# Values estimated by a neural network for possibly hypothetical materials (not first-principles results)

| formula | symmetry | functional | spin-splitting coefficient αVB [eV Å] |
|---|---|---|---|
| CuAlH2Cl2 | #111 | ML-r2SCAN+SOC | 0.0772 |
| YAg2TlO4 | P-3m1 | ML-r2SCAN+SOC | 0.0000 |
| K2Ce(PS4)2 | P21/c | ML-r2SCAN+SOC | 0.0000 |
| As2S3 (arsenic trisulfide) | #62 | ML-r2SCAN+SOC | 0.0000 |
| C4H8FN3O | #139 | ML-r2SCAN+SOC | 0.0000 |
| Cs2KAs | #194 | ML-r2SCAN+SOC | 0.0000 |
| ordered BaAc2Si2.25Ge0.75O10 | #63 | ML-r2SCAN+SOC | 0.0000 |
| CsRbS | #129 | ML-r2SCAN+SOC | 0.0000 |